{"compound": "CuVP", "space_group": "R3m", "system": "(11-26) surface", "method": "ML-r2SCAN meta-GGA", "surface energy [J m⁻²]": 1.3}
{"compound": "LuMo on amorphous SiO2", "method": "ML-r2SCAN meta-GGA", "remark": "a learned potential made the glass", "unrelaxed work of adhesion [J m⁻²]": 2.7}